Estimates only: a machine-learned model predicted what each named method would give, and no value below is a calculation or measurement. Some random noise has been added.

For the bulk-to-interface segregation energy of the Sc interstitial at an interface site in the a-Al$_{2}$Mg$_{2}$O$_{5}$/Si(001) stack (remark: an idealized interface; a learned potential made the glass), ML-DFT-r2SCAN yields -1.5 eV.
For a system consisting of one P atom in place of a host Ge atom at the interface of Ge(110) with an overlayer of TiSi$_{2}$ (remark: an idealized interface), the ML-DFT-r2SCAN segregation energy (final minus initial energy as the dopant leaves the semiconductor interior for the best interface site) is about -1.42 eV.
For reference, the ML-DFT-r2SCAN dopant segregation energy (positive if the dopant prefers the semiconductor interior to every interface site) for Bi at a site normally held by Si at the junction of Sn and Si(111) (remark: an idealized interface) is about -2.0 eV.
The ML-DFT-r2SCAN value of the bulk-to-interface transfer energy (dopant energy at the best interface site minus that in the semiconductor) for an interstitial Ti atom at the boundary between Si(111) and a film of W$_{5}$Si$_{3}$ (remark: an idealized interface) is -2.8 eV.
As for B at an interstitial site at the interface of Ge(001) with an overlayer of Gd$_{3}$Si$_{5}$ (AlB2 type with ordered vacancies) (remark: an idealized interface), the minimum segregation energy (interface minus semiconductor interior, at the most favourable site) with ML-DFT-r2SCAN comes out at about -3.5 eV.
If you need the segregation energy (energy change on moving the dopant from inside the semiconductor to its most stable interface site) for the ScNi$_{2}$Ga/Si(111) interface with O at an interstitial site (remark: an idealized interface), ML-DFT-r2SCAN gives -1.13 eV.
The short answer is that the ML-DFT-r2SCAN dopant segregation energy (best interface site relative to the semiconductor interior, negative if the interface is preferred) for the Sb_Si substitutional defect where Sc$_{2}$Pt meets Si(001) (remark: an idealized interface) is -0.6 eV.
Method: ML-DFT-r2SCAN; property: interface segregation energy; structure: an interstitial N atom at the V$_{3}$B$_{2}$/Si(111) interface (remark: an idealized interface); value: about -1.9 eV.
Going by ML-DFT-r2SCAN, the segregation energy (negative when the best interface site is more stable than a site inside the semiconductor) for a single N interstitial placed at the ScSi-on-Si(111) interface (remark: an idealized interface) should be -3.0 eV.
ML-DFT-r2SCAN puts the energy of segregation (dopant at the optimal interface site minus dopant in the semiconductor) for the Cr interstitial at the boundary between Si(110) and a film of ErSb (remark: an idealized interface) at about -1.45 eV.
Method: ML-DFT-r2SCAN; property: interfacial segregation energy; structure: one Co atom in an interstitial position located at the Si(110)/NiP boundary (remark: an idealized interface); value: -2.04 eV.
With exchange and correlation described by ML-DFT-r2SCAN, the interface segregation energy (lowest-energy interface site minus semiconductor bulk site) for one Zr atom in an interstitial position at the junction of Tl (hcp) and Ge(111) (remark: an idealized interface) is about -1.93 eV.
